Estimates, from a fitted model

For each compound: ML-estimated lattice part of the thermal conductivity [W m⁻¹ K⁻¹]; ML-estimated volume per atom [Å^3]
Sm₀.₁₃₅Pr₀.₇₆₅Fe₄Sb₁₂, 1.19 22
EuBe2Sb2, 6.6 23
La0.49Lu0.51As, 4.80 26
P₁.₅As₀.₅Te₃, 0.69 29
Cu₀.₀₁Bi₁.₇In₀.₃TeSe₂, 0.55 30
Cs₂MoSe₄, 0.466 37
CeNi1.712As1.6Nb0.4, 3.84 17.0
AlCeMg, 4.27 25